Surrogate-model predictions

| compound | functional | remark | work of separation [J/m²] |
|---|---|---|---|
| Fm-3m NbN(100) on I41/a ZrGeO4(001) | ML-r2SCAN+rVV10 | this method failed a lab check: work of separation | 1.36 |
| YGa$_{2}$(0001)/Hf$_{2}$Te(100) interface | ML-r2SCAN+rVV10 | - | 1.82 |
| TbTe(100)/MgBe$_{2}$N$_{2}$(10$\bar{1}$1) interface | ML-r2SCAN+rVV10 | this method failed a lab check: work of separation | 0.44 |
| La(111)/TiO$_{2}$(110) (rutile type) | ML-r2SCAN+rVV10 | this method failed a lab check: a work of adhesion's change between two substrates | 2.72 |
| TiNiSn(110)/TiO$_{2}$(110) (P4$_{2}$/mnm) interface | ML-r2SCAN+rVV10 | - | 1.48 |
| Pd(001)/berlinite-structured AlPO$_{4}$(10$\bar{1}$2) | ML-r2SCAN+rVV10 | this method failed a lab check: a work of adhesion's change between two substrates | 0.8 |
| Mo$_{2}$N(101)/CaI$_{2}$(0001) interface | ML-r2SCAN+rVV10 | this method failed a lab check: work of separation | 0.42 |
| Pa-3 PdAs2(111) on R-3m Bi4Te3(10-14) | ML-r2SCAN+rVV10 | this method failed a lab check: work of separation | 1.31 |
| Hf$_{2}$Si(101)/KF(100) interface | ML-r2SCAN+rVV10 | this method failed a lab check: work of separation | 0.75 |
| Na$_{3}$P(10$\bar{1}$0)/CsS(010) interface | ML-r2SCAN+rVV10 | - | 0.34 |
| CaWO$_{4}$(112)/Nb$_{2}$O$_{5}$(111) interface | ML-r2SCAN+rVV10 | - | 1.27 |
| AlTi$_{4}$N$_{3}$(0001)/AgScSe$_{2}$(10$\bar{1}$0) interface | ML-r2SCAN+rVV10 | this method failed a lab check: work of separation | 2.9 |
| hexagonal Co(0001)/LuTaO$_{4}$(010) interface | ML-r2SCAN+rVV10 | this method failed a lab check: work of separation | 0.81 |
| Fm-3m LuS(100) on P4/mmm NbIr(110) | ML-r2SCAN+rVV10 | - | 2.42 |
| CsAu(110)/LaYO$_{3}$(001) interface | ML-r2SCAN+rVV10 | - | 0.86 |
| Ta$_{2}$N(11$\bar{2}$$\bar{1}$)/CaMg$_{2}$Sb$_{2}$(10$\bar{1}$1) interface | ML-r2SCAN+rVV10 | this method failed a lab check: work of separation | 1.4 |